Surrogate-model predictions

{"compound": "VFeSb(110) (F-43m) with a ScPt3(110) (Pm-3m) overlayer", "method": "ML-predicted r²SCAN+rVV10", "remark": "this method failed a lab check: work of separation", "work of separation [J/m²]": 4.03}
{"compound": "La(111)/B-terminated NbB2(0001) (aluminium diboride structure)", "method": "ML-predicted r²SCAN+rVV10", "remark": "this method has passed no lab check, and failed one on pairs that react", "work of separation [J/m²]": 4.02}
{"compound": "V3Sb(111) (Pm-3n) with a SmRh(100) (Pm-3m) overlayer", "method": "ML-predicted r²SCAN+rVV10", "work of separation [J/m²]": 4.27}
{"compound": "V2AlC(0001) (P6_3/mmc) with a PtSi(100) (Pnma) overlayer", "method": "ML-predicted r²SCAN+rVV10", "work of separation [J/m²]": 4.36}
{"compound": "I4/mmm Na2HgO2(001) on Pnma PbBr2(001)", "method": "ML-predicted r²SCAN+rVV10", "work of separation [J/m²]": 0.26}
{"compound": "Na2Te(110) (Fm-3m) with a Dy2O3(110) (Ia-3) overlayer", "method": "ML-predicted r²SCAN+rVV10", "work of separation [J/m²]": 0.74}
{"compound": "BaHCl(001) (P4/nmm) with a NaCl(100) (Fm-3m) overlayer", "method": "ML-predicted r²SCAN+rVV10", "work of separation [J/m²]": 0.21}
{"compound": "Pm-3m LuMg(100) on Cmcm ScGe(111)", "method": "ML-predicted r²SCAN+rVV10", "work of separation [J/m²]": 2.09}
{"compound": "InAs(100) (F-43m) with a RbGeI3(100) (Pm-3m) overlayer", "method": "ML-predicted r²SCAN+rVV10", "work of separation [J/m²]": 0.79}
{"compound": "RbSmSe2(10-14) (R-3m) with a Tc(10-10) (P6_3/mmc) overlayer", "method": "ML-predicted r²SCAN+rVV10", "remark": "this method failed a lab check: work of separation", "work of separation [J/m²]": 1.56}
{"compound": "Ho2O2Se(01-11) (P-3m1) with a Ca2Si(001) (Pnma) overlayer", "method": "ML-predicted r²SCAN+rVV10", "work of separation [J/m²]": 1.07}
{"compound": "Mg4Nb2O9(0001) (P-3c1) with a PrN(100) (Fm-3m) overlayer", "method": "ML-predicted r²SCAN+rVV10", "work of separation [J/m²]": 1.25}
{"compound": "VNi3(101) (I4/mmm) with a Hf5Si3(0001) (P6_3/mcm) overlayer", "method": "ML-predicted r²SCAN+rVV10", "work of separation [J/m²]": 4.84}
{"compound": "Na(110)/Li2SiO3(100) (lithium metasilicate structure)", "method": "ML-predicted r²SCAN+rVV10", "remark": "this method failed a lab check: a work of adhesion's change between two substrates", "work of separation [J/m²]": 0.35}
{"compound": "RbSmO2(10-11) (R-3m) with a RuGa2(010) (Fddd) overlayer", "method": "ML-predicted r²SCAN+rVV10", "work of separation [J/m²]": 0.8}
{"compound": "IrSi(011) (Pnma) with a TiH2(101) (I4/mmm) overlayer", "method": "ML-predicted r²SCAN+rVV10", "work of separation [J/m²]": 2.34}
{"compound": "BaMoO3(111) (Pm-3m) with an AlTi4N3(0001) (P6_3/mmc) overlayer", "method": "ML-predicted r²SCAN+rVV10", "work of separation [J/m²]": 3.16}
{"compound": "K2PtCl6(100) (Fm-3m) with a CaTi2O4(001) (Cmcm) overlayer", "method": "ML-predicted r²SCAN+rVV10", "remark": "this method failed a lab check: work of separation", "work of separation [J/m²]": 1.68}
{"compound": "AlGaN2(010) (Pmc2_1) [wurtzite (10-10)] with a MgAg(110) (Pm-3m) overlayer", "method": "ML-predicted r²SCAN+rVV10", "remark": "this method failed a lab check: work of separation", "work of separation [J/m²]": 1.66}
{"compound": "Tc(10-11) (P6_3/mmc) with an In(101) (I4/mmm) overlayer", "method": "ML-predicted r²SCAN+rVV10", "work of separation [J/m²]": 2.97}
{"compound": "Bi(0001) on RhSi(001) (FeSi structure)", "method": "ML-predicted r²SCAN+rVV10", "remark": "this method has passed no lab check, and failed one on pairs that react", "work of separation [J/m²]": 0.97}
{"compound": "Sr3V2O8(0001) (R-3m) with an As(0001) (R-3m) overlayer", "method": "ML-predicted r²SCAN+rVV10", "remark": "this method failed a lab check: work of separation", "work of separation [J/m²]": 0.34}
{"compound": "CaF2(110) (Fm-3m) with a Ti2N(210) (P4_2/mnm) overlayer", "method": "ML-predicted r²SCAN+rVV10", "remark": "this method failed a lab check: work of separation", "work of separation [J/m²]": 0.91}
{"compound": "Th2N2Te(101) (I4/mmm) with a Ru(10-10) (P6_3/mmc) overlayer", "method": "ML-predicted r²SCAN+rVV10", "remark": "this method failed a lab check: work of separation", "work of separation [J/m²]": 1.95}
{"compound": "Sn(100) (I4_1/amd) with a TbHg(110) (Pm-3m) overlayer", "method": "ML-predicted r²SCAN+rVV10", "work of separation [J/m²]": 1.75}
{"compound": "Cu3Au(111)/SnO2(100) (rutile structure)", "method": "ML-predicted r²SCAN+rVV10", "remark": "this method failed a lab check: a work of adhesion's change between two substrates", "work of separation [J/m²]": 1.27}
{"compound": "MgAl2O4(100) (Fd-3m) with a HfIr3(110) (Pm-3m) overlayer", "method": "ML-predicted r²SCAN+rVV10", "remark": "this method failed a lab check: work of separation", "work of separation [J/m²]": 2.72}
{"compound": "GaO2H(100) (Pnma) with a MgTe(10-10) (P6_3mc) overlayer", "method": "ML-predicted r²SCAN+rVV10", "work of separation [J/m²]": 0.42}
{"compound": "YB12(110) (Fm-3m) with a Ti3AlC2(0001) (P6_3/mmc) overlayer", "method": "ML-predicted r²SCAN+rVV10", "work of separation [J/m²]": 5.52}
{"compound": "P213 PdGa(100) on Pm-3n V3Ge(110)", "method": "ML-predicted r²SCAN+rVV10", "work of separation [J/m²]": 3.66}
{"compound": "P-3m1 Ag2F(01-11) on R-3m RbLaO2(0001)", "method": "ML-predicted r²SCAN+rVV10", "remark": "this method failed a lab check: work of separation", "work of separation [J/m²]": 0.53}
{"compound": "Pb(001)/Al2SiO5(001) (andalusite structure)", "method": "ML-predicted r²SCAN+rVV10", "remark": "this method failed a lab check: a work of adhesion's change between two substrates", "work of separation [J/m²]": 0.43}